Rough figures, taken from calculations and perturbed at random

## monoclinic ZrO2, nearest-neighbor pair of Nb at a Zr site and a Cl atom occupying an O site
approximate HSE06 results
transition level below conduction band (+2/+1): 1.85 eV

## polar orthorhombic HfO2, C occupying one O site adjacent to the O monovacancy
approximate HSE06 results
remark: the host may rearrange around C_O–v_O(+6); C_O–v_O(+6) may not be converged
distance of the +6/+3 level below the conduction band: 3.22 eV

## cubic Y2O3, complex of Zr substituting for Y and a single Ca atom replacing Y at nearest-neighbour separation
approximate HSE06 results
E_C − ε(0/-1): 0.44 eV